InLaS$_3$ in No. 62, vacancy-mediated In self-diffusion, ion charge: 3, path: the easiest / ML-r²SCAN+rVV10 on a learned potential's paths / activation energy for migration: 1.22 eV
NiZnGe in No. 129 / ML-r2SCAN / estimated E$_g$: 0.00 eV
non-crystalline Ge–P–Se–S (17 at.% Ge, 9 at.% P, 67 at.% Se and 7 at.% S) / ML-r²SCAN+rVV10 (remark: a learned potential made the glass) / mass density: 3.89 g/cm³
TiAl(101) on Nb2O5(100) (B-type pentoxide structure) / ML-r²SCAN+rVV10 (remark: this method failed a lab check) / ideal work of separation (W$_{sep}$): 2.74 J/m^2